# Predictions of a model fitted to DFT for materials that may not exist (not simulated directly)

We ran ML-r2SCAN+rVV10 with HSE06 band edges on monolayer arsenene on CoSi2(111) (remark: this method failed a lab check) and found that its barrier height ΦBn is 0.83 eV.
We ran ML-r2SCAN+rVV10 with HSE06 band edges on an Ag(110) contact to 1L InSe (remark: this method failed a lab check) and found that its barrier height ΦBn is 0.10 eV.